Machine-learning estimates, not calculations

According to ML-predicted HSE06, Cd on Zr's site next to La on Zr's site in monoclinic ZrO2 in P21/c (remark: shallow levels aren't counted) has an ε(+1/0) − E_v of 0.34 eV.
According to surrogate HSE06, a Si–Cr defect pair (SiC–CrSi) in 4H-silicon carbide (remark: shallow levels aren't counted) has an ε(+2/+1) − E_v of 0.81 eV.
According to ML-HSE06, a Co–Ag defect pair (Co_i–Ag_Al) in sapphire (alumina) has an association energy (Ag_Al^-2 + Co_i^+1 -> (Ag_Al-Co_i)^-1, energy cost of separating the pair) of 1.34 eV.
At the surrogate HSE06 level, a W–As defect pair (WSi–AsSi) in zircon-type hafnium silicate (remark: shallow levels aren't counted) shows an ε(-2/-3) − E_v of 6.41 eV.
According to estimated HSE06, a H–Ga defect pair (H_i–Ga_i) in gallium nitride has an association energy (neutral pair from neutral constituents, energy cost of separating the pair) of 2.5 eV.
At the estimated HSE06 level, a Na–Al defect pair (Na_i–Al_Hf) in o-hafnium oxide in Pca21, no. 29 shows an association energy (Al_Hf^-1 + Na_i^+1 -> (Al_Hf-Na_i)^0, energy cost of separating the pair) of 0.9 eV.
At the estimated HSE06 level, a Fe–As defect pair (Fe_i–As_C) in cubic diamond (carbon) shows an association energy (As_C^+1 + Fe_i^-1 -> (As_C-Fe_i)^0, energy cost of separating the pair) of 2.41 eV.
According to ML-HSE06, a Cu–vacancy defect pair (Cu_i–Vac_Si) in low quartz (silica) (remark: shallow levels aren't counted) has an ε(0/-1) − E_v of 3.44 eV.
At the ML-predicted HSE06 level, a Cu–vacancy defect pair (Cu_i–Vac_Si) in silicon shows an association energy (E_F at the VBM, energy cost of separating the pair) of 0.98 eV.
According to surrogate HSE06, a Mn–Be defect pair (Mn_i–Be_In) in indium phosphide has an association energy (Be_In^-1 + Mn_i^+1 -> (Be_In-Mn_i)^0, energy cost of separating the pair) of 0.73 eV.
At the estimated HSE06 level, P on O's site next to P on O's site in cubic Y2O3 in Ia-3 (remark: shallow levels aren't counted) shows an ε(+4/+2) − E_v of 2.2 eV.
At the ML-HSE06 level, Nb on Ge's site next to interstitial Cu in alpha-quartz GeO2 in P3121 shows an association energy (E_F at midgap, energy cost of separating the pair) of -0.49 eV.
At the ML-estimated HSE06 level, a Li–Sn defect pair (Li_i–Sn_Al) in aluminum nitride (remark: shallow levels aren't counted) shows an ε(-1/-2) − E_v of 5.52 eV.
At the ML-estimated HSE06 level, a H–Na defect pair (H_i–Na_Zr) in monoclinic HZO in Pc, no. 7 (long-range-ordered alloy) shows an association energy (E_F at the CBM, energy cost of separating the pair) of 0.12 eV.
At the surrogate HSE06 level, Li on Be's site next to Zn on Be's site in wurtzite BeO in P63mc shows an association energy (neutral pair from neutral constituents, energy cost of separating the pair) of 1.2 eV.
According to ML-predicted HSE06, an O–I defect pair (OSr–IO) in tetragonal strontium titanate has an association energy (I_O^+1 + O_Sr^-4 -> (I_O-O_Sr)^-3, energy cost of separating the pair) of 1.67 eV.